Task: estimate the ML-r2SCAN result for the (010) surface of HfSc₂Ti₃SnO₁₃ in Cm.
Answer: ionization potential 7.18 eV

Q: What does ML-r2SCAN give for the (100) surface of LuCuThSe4 in P4122?
A: The ionization potential is 5.43 eV.

Q: What does ML-r²SCAN+rVV10 give for the (001) surface of yttrium arsenate (YAsO₄) in P2₁/c?
A: The ionization potential is 7.79 eV.

Task: estimate the ML-r2SCAN result for the (110) surface of Be₆SiN₂Se in Fm-3m.
Answer: ionization potential 4.11 eV

Q: What does ML-r2SCAN give for the (10-13) surface of molybdenum sulfide selenide (MoSeS) in P-3m1?
A: The ionization potential is 5.32 eV.

Task: estimate the ML-r²SCAN+rVV10 result for the (001) surface of Sn₃H₁₁C₃O in P2/m.
Answer: ionization potential 4.65 eV

Q: What does ML-r2SCAN give for the (123) surface of beryllium aluminate (BeAl₂O₄) in I-4?
A: The ionization potential is 6.99 eV.

Task: estimate the ML-r²SCAN+U result for the (10-14) surface of LiF₃ in R-3.
Answer: ionization potential 9.30 eV

Q: What does ML-r2SCAN give for the (20-1) surface of B2Te3 in C2/m?
A: The ionization potential is 4.86 eV.

Q: What does ML-r2SCAN give for the (110) surface of Ge2N3H in Cmc21?
A: The ionization potential is 6.54 eV.

Q: What does ML-r2SCAN give for the (11-2) surface of K3NaHf2O6 in C2/m?
A: The ionization potential is 4.18 eV.

Task: estimate the ML-r²SCAN+U+rVV10 result for the (01-1) surface of TiTe₇Se₈O₃₂ in P1.
Answer: ionization potential 6.82 eV

Task: estimate the ML-r2SCAN result for the (10-1) surface of AgVP₂S₆ in P2/c.
Answer: ionization potential 5.74 eV

Task: estimate the ML-r²SCAN+rVV10 result for the (101) surface of In₂GaSb₃ in I-4m2.
Answer: ionization potential 4.71 eV

Task: estimate the ML-r²SCAN+rVV10 result for the (010) surface of C₇H₁₄Br₂O₃ in Pmn2₁.
Answer: ionization potential 5.87 eV

Q: What does ML-r2SCAN give for the (100) surface of LiInP2O7 in P21?
A: The ionization potential is 7.52 eV.

Q: What does ML-r2SCAN give for the (100) surface of SrCu2TiS4 in I222?
A: The ionization potential is 5.48 eV.

Task: estimate the ML-PBEsol result for the (111) surface of Li₂NiMn₂O₆ in Cmce.
Answer: ionization potential 5.01 eV

Task: estimate the ML-r²SCAN+rVV10 result for the (121) surface of Nb₂VZn₃Ag₃O₁₂ in P-1.
Answer: ionization potential 6.16 eV

Task: estimate the ML-r2SCAN result for the (212) surface of TlAgSrGe₂S₅ in P-1.
Answer: ionization potential 5.18 eV

Q: What does ML-r²SCAN+rVV10 give for the (10-14) surface of Cu3AuS2 in R-3m?
A: The ionization potential is 5.54 eV.

Q: What does ML-r²SCAN+rVV10 give for the (102) surface of MgAl₂SiN₄ in I-42m?
A: The ionization potential is 5.23 eV.

Task: estimate the ML-r²SCAN+rVV10 result for the (10-14) surface of NaBiSe2 in R-3m.
Answer: ionization potential 4.99 eV

Q: What does ML-r²SCAN+rVV10 give for the (01-14) surface of BaS in P-3m1?
A: The ionization potential is 4.34 eV.

Q: What does ML-r²SCAN+rVV10 give for the (001) surface of KLu₅S₈ in C2/m?
A: The ionization potential is 4.55 eV.

Task: estimate the ML-r²SCAN+rVV10 result for the (100) surface of Mg₂Hf₃S₈ in P2₁3.
Answer: ionization potential 6.40 eV

Task: estimate the ML-r²SCAN+rVV10 result for the (02-3) surface of Rb2SnTe3 in P-1.
Answer: ionization potential 4.68 eV

Q: What does ML-r2SCAN give for the (010) surface of Cs₂MnTe₂ in Ibam?
A: The ionization potential is 3.27 eV.

Task: estimate the ML-r²SCAN+rVV10 result for the (211) surface of LiSe₂Br₅ in Imm2.
Answer: ionization potential 6.40 eV

Task: estimate the ML-r²SCAN+rVV10 result for the (210) surface of lithium uranate (Li₂UO₄) in Pnma.
Answer: ionization potential 6.40 eV

Task: estimate the ML-r²SCAN+rVV10 result for the (001) surface of ordered Cs₂Te₁.₅Se₀.₅S in P-1.
Answer: ionization potential 3.80 eV

Task: estimate the ML-r2SCAN result for the (001) surface of Ba₂HfSe₄ in P4₂/ncm.
Answer: ionization potential 4.60 eV